A fitted model's guesses

When InCrS₂ (indium chromium sulfide) [P6₃/mmc] is calculated with ML-DFT-r2SCAN, the incompressibility is 55 GPa.
We ran ML-DFT-r2SCAN on AgAl₅Se₈ (silver aluminum selenide) [F-43m] and found that its ε_inf is 7.25.